Estimates, from a fitted model

For each compound: ML-estimated low-frequency dielectric constant; ML-estimated thermal conductivity λ [W/(cm K)]
ZnS₀.₉₂Te₀.₀₈: 8.7, 0.073
Nd₃Ti₃Nb₅O₂₃: 36.5, 0.0171
BaLaMgNbO6: 28.7, 0.0237
CoLuTeO6: 11.9, 0.0484
RbBeF3: 5.1, 0.0207
Cs2K2GeO4: 8.9, 0.0085
Ba₄RuO₆: 18.8, 0.0153
GdSbH₅CO₇: 8.7, 0.0116
Ho₃PSeBr₄: 10.2, 0.0136
AlSbSe₃: 27.7, 0.0098
osmium tetrabromide: 5.8, 0.0141
Sm₃Sc₃Dy₂O₁₂: 22.0, 0.0197
Ba₂Ca₃Ta₄O₁₅: 35.9, 0.0160
NaSrAsO₄ (Cmcm): 9.2, 0.0251
MnTl₆O₄ (P6₃mc): 19.4, 0.0104
RbSbO₃: 8.6, 0.0389
CuBi1.6Nd0.4O4: 28.4, 0.0152
BeGeAs2: 11.9, 0.371
Sr₅Nb₂V₂S₁₅: 18.5, 0.0065
Sm₂EuFeO₆ (Pnma): 22.3, 0.0329
strontium pyroarsenate: 8.9, 0.0222
Pr2MnCuO6: 21.0, 0.0253
Ge2V4H2O15 (P21/c): 10.5, 0.0263
SrHf₀.₆Ti₀.₄O₃: 55, 0.0423